Approximate values from a learned model for possibly hypothetical materials

monolayer α-In2Se3 (octahedral In down) on Cu(100) by ML-r2SCAN+rVV10 → unrelaxed work of separation 1.58 J/m²
ML WSSe (Se side down) supported on Fe (110) by ML-r2SCAN+rVV10 → unrelaxed work of separation 1.19 J/m²